Estimates, from a fitted model

# ML-estimated lattice constant a [Angstrom]; ML-estimated fusion temperature [K]; ML-estimated shear modulus [GPa]
P6Si2Ag3Ge3 (I-43m) = 9.46 1126 39.3
Co4Ba8H2O (I4/mmm, no. 139) = 8.65 792 6.8
TiGeCl (P4/nmm) = 3.719 1118 36.0
BaTb2PtO5 (P4/mbm) = 6.77 2339 64
Zn2Gd2GeO7 (P-421m, no. 113) = 7.53 1797 53
Ga2Cs2CaBr2O6 (I41/amd, no. 141) = 5.987 1202 16.3
Sn3CrPr (P63/mmc, no. 194) = 6.98 1190 33.6
Cu2Cr9S11 (R-3, no. 148) = 7.46 1382 34.0
Pr0.4Gd0.6ZnSbO (P4/nmm) = 4.162 1638 28.6
I2MnCl6 (Fm-3m) = 10.00 459 6.5
N0.95As0.05 (R-3m, no. 166) = 8.29 145 3.18
Fe1.7Pd0.1Pt0.96Rh0.24P (I-4, no. 82) = 8.88 1338 52
Y1.89Ru2Zn0.11O7 (Fd-3m, no. 227) = 10.51 1947 80
SrPSe2F (P4/nmm, no. 129) = 6.040 912 14.9
Zr0.83Nb0.17Ni2Ga (Fm-3m) = 7.03 1604 56
Bi7Cu9Mn3Nd2 (P-6, no. 174) = 9.16 974 28.6
CaHSiY (P3m1, no. 156) = 4.909 1533 42.2
Ga2S2Se (F-43m) = 6.55 1336 23.6
Cs3MnI0.2Br4.8 (I4/mcm, no. 140) = 10.22 791 6.7
Zr2Ge (P-62m) = 6.96 2441 84
LaAs0.81Te1.19 (P4/nmm, no. 129) = 4.773 1817 34.0
In13Ba (Fm-3c, no. 226) = 10.84 579 14.1
MgCaFe2O4 (P4/mmm, no. 123) = 3.607 1768 61
TaNdBa2O6 (Fm-3m, no. 225) = 7.63 2700 62